Surrogate-model predictions:

Q: What does an ML model of a dielectric-dependent hybrid+SOC give for NaTaO3/AgSbO3 on Ba0.5Sr0.5HfO3(001) (remark: this method failed a lab check)?
A: The valence-band offset (NaTaO3 minus AgSbO3) is -0.54 eV.

Q: What does an ML model of a dielectric-dependent hybrid+SOC give for the BiAl0.25Sc0.75O3/SrZr0.5Hf0.5O3 interface on a (001) PrScO3 substrate (remark: this method failed a lab check)?
A: The valence-band offset (BiAl0.25Sc0.75O3 minus SrZr0.5Hf0.5O3) is 1.28 eV.

Task: estimate the ML model of a dielectric-dependent hybrid+SOC result for LaInO3/Ba0.5Pb0.5ZrO3 on KTaO3(001) (remark: this method failed a lab check).
Answer: valence-band offset (LaInO3 minus Ba0.5Pb0.5ZrO3) -0.43 eV

Q: What does an ML model of a dielectric-dependent hybrid+SOC give for the Sr0.5Pb0.5TiO3/CaSnO3 interface on a (001) Ba0.5Pb0.5TiO3 substrate (remark: this method failed a lab check)?
A: The valence-band offset (Sr0.5Pb0.5TiO3 minus CaSnO3) is 1.83 eV.

Task: estimate the ML model of a dielectric-dependent hybrid+SOC result for the β-Al0.5Ga1.5O3/β-AlIn0.5Ga0.5O3 interface on a (−201) β-Ga2O3 substrate (remark: this method failed a lab check).
Answer: valence-band offset (β-Al0.5Ga1.5O3 minus β-AlIn0.5Ga0.5O3) -0.26 eV

Q: What does an ML model of a dielectric-dependent hybrid+SOC give for Sr0.5Pb0.5Zr0.75Ti0.25O3/KTaO3 on SrZr0.25Sn0.75O3(001) (remark: this method failed a lab check)?
A: The valence-band offset (Sr0.5Pb0.5Zr0.75Ti0.25O3 minus KTaO3) is 0.84 eV.

Task: estimate the ML model of a dielectric-dependent hybrid+SOC result for Ca0.5Pb0.5Zr0.5Sn0.5O3/Ba0.5Pb0.5ZrO3 on Ba0.5Pb0.5HfO3(001) (remark: this method failed a lab check).
Answer: valence-band offset (Ca0.5Pb0.5Zr0.5Sn0.5O3 minus Ba0.5Pb0.5ZrO3) 0.20 eV

Q: What does an ML model of a dielectric-dependent hybrid+SOC give for the BaZr0.5Sn0.5O3/LaScO3 interface on a (001) NdScO3 substrate (remark: this method failed a lab check)?
A: The valence-band offset (BaZr0.5Sn0.5O3 minus LaScO3) is -0.59 eV.

Q: What does an ML model of a dielectric-dependent hybrid+SOC give for the LaGaO3/La0.5Y0.5Al0.75Sc0.25O3 interface on a (001) CaTiO3 substrate (remark: this method failed a lab check)?
A: The valence-band offset (LaGaO3 minus La0.5Y0.5Al0.75Sc0.25O3) is 0.03 eV.

Task: estimate the ML model of a dielectric-dependent hybrid+SOC result for the β-Al0.5In0.25Ga1.25O3/β-Al0.5Ga1.5O3 interface on a (001) β-AlGaO3 substrate (remark: this method failed a lab check).
Answer: valence-band offset (β-Al0.5In0.25Ga1.25O3 minus β-Al0.5Ga1.5O3) 0.11 eV

Q: What does an ML model of a dielectric-dependent hybrid+SOC give for the YScO3/Ba0.5Sr0.5ZrO3 interface on a (001) PbTiO3 substrate (remark: this method failed a lab check)?
A: The valence-band offset (YScO3 minus Ba0.5Sr0.5ZrO3) is 0.50 eV.

Q: What does an ML model of a dielectric-dependent hybrid+SOC give for the NaTaO3/La0.5Bi0.5GaO3 interface on a (001) PbSnO3 substrate (remark: this method failed a lab check)?
A: The valence-band offset (NaTaO3 minus La0.5Bi0.5GaO3) is -0.46 eV.